Q: What does ML-r2SCAN give for Al4 Ba3 Cu1 (space group Pmmn, orthorhombic)?
A: The sunlight absorbed by an opaque piece is 48.3 %.

Q: What does ML-r²SCAN+rVV10 give for Bi3 Ca4 Sb5 Sn2 (space group I4/mmm, tetragonal)?
A: The sunlight absorbed by an opaque piece is 26.2 %.

Q: What does ML-r2SCAN give for Al3 Mn1 Ni2 (space group P4/mmm, tetragonal)?
A: The sunlight absorbed by an opaque piece is 40.8 %.

Q: What does ML-r2SCAN give for BaLaIr4Co2 (space group R-3m)?
A: The sunlight absorbed by an opaque piece is 41.4 %.